Machine-learning estimates, not calculations

When cubic YIr2(100) covered by rhombohedral NiS(11-20) is calculated with estimated r2SCAN+rVV10, the work per unit area to separate the interface into two free surfaces is 3.25 J/m2.

When trigonal BaSb2O6(10-11) covered by L12 VRh3(110) is calculated with estimated r2SCAN+rVV10 (remark: this method failed a lab check: work of separation), the work per unit area to separate the interface into two free surfaces is 2.69 J/m2.

When I4/mcm Mo5Ge3(100) on Pnna GeAsSe(001) is calculated with estimated r2SCAN+rVV10 (remark: this method failed a lab check: work of separation), the work per unit area to separate the interface into two free surfaces is 1.26 J/m2.

When tetragonal Pt2Si(101) covered by orthorhombic PdGe(111) is calculated with estimated r2SCAN+rVV10, the work per unit area to separate the interface into two free surfaces is 2.4 J/m2.

When I4/mcm Ta5Ge3(110) on P42/mnm MoO2(001) is calculated with estimated r2SCAN+rVV10, the work per unit area to separate the interface into two free surfaces is 2.98 J/m2.

We ran estimated r2SCAN+rVV10 on orthorhombic As2O5(100) covered by cubic Si(100) and found that its work per unit area to separate the interface into two free surfaces is 2.9 J/m2.

When Pm-3m TlBr(110) on P-3m1 CaMg2Sb2(0001) is calculated with estimated r2SCAN+rVV10, the work per unit area to separate the interface into two free surfaces is 0.62 J/m2.

We ran estimated r2SCAN+rVV10 on FeSi-type PdGa(110) covered by tetragonal VNi3(101) and found that its work per unit area to separate the interface into two free surfaces is 3.81 J/m2.